Properties predicted by machine learning for real and hypothetical materials:

According to an ML model of the study of adsorption in HSE06+D4 (starting from r2SCAN+rVV10's structures), orthorhombic HgZn2SbI3(001) (Pmm2) has an E_ads of CO (HSE06+D4) of -0.15 eV.
According to ML-RPBE, tetragonal Mg8S7Bi(001) (P4/mmm) has an adsorption energy of OH calculated with the RPBE functional of -0.35 eV.
According to ML-RPBE, triclinic Mo2Te3(010) (P-1) has an adsorption energy of CH3 calculated with the RPBE functional of 1.00 eV.
At the ML-RPBE level, the (011) surface of NiPd3Si4 (Pm) shows an adsorption energy of OH calculated with the RPBE functional of -1.03 eV.
At the ML-RPBE level, tetragonal TiRuPtGa(101) (I-4m2) shows an adsorption energy of COOH calculated with the RPBE functional of -1.18 eV.
At the ML-r2SCAN level, the (122) surface of TiGa5SiRh3 (Pmm2) shows an E_ads(H) from r2SCAN of -0.42 eV.
According to ML-RPBE, monoclinic FePd2Pt2(31-1) (C2/m) has an adsorption energy of atomic oxygen at the GGA-RPBE level of 0.86 eV.
According to an ML model of the study of adsorption in HSE06+D4 (starting from r2SCAN's structures), cubic hafnium carbide(100) (Fm-3m) has a HSE06+D4 adsorption energy of nitrogen of 0.00 eV.
At the ML-r2SCAN level, monoclinic ZrTi3Sc6(30-1) (P21/m) shows an E_ads(O) from r2SCAN of -3.88 eV.
According to an ML model of the study of adsorption in HSE06+D4 (starting from r2SCAN+rVV10's structures), tetragonal Zr4PdIn3(104) (P4/mmm) has a HSE06+D4 adsorption energy of sulfur of -3.40 eV.
At the ML-RPBE level, the (0001) surface of V2Sc3Ga (P-3m1) shows an adsorption energy of atomic hydrogen at the GGA-RPBE level of -0.86 eV.
According to ML-RPBE, the (11-1) surface of Sr8CuZn2 (P-1) has an adsorption energy of atomic chlorine at the GGA-RPBE level of -2.90 eV.